# Output of a DFT surrogate for known or invented materials

According to ML-r2SCAN, the (001) face of HfZr2Pd4Sb4 (I-42m, no. 121) has an ionisation energy of 4.18 eV. At the ML-r2SCAN+rVV10 level, the (13-1) face of K2USb2S6 (C2/m, no. 12) shows an ionisation energy of 4.33 eV.